Values estimated by a neural network for real and hypothetical materials (not simulated directly):

With ML-r²SCAN, we obtain for Zr2PdAl2 in P4/mbm a predicted bandgap energy of 0.00 eV.
With ML-r²SCAN, we obtain for LiRu2Y in Fm-3m a predicted bandgap energy of 0.00 eV.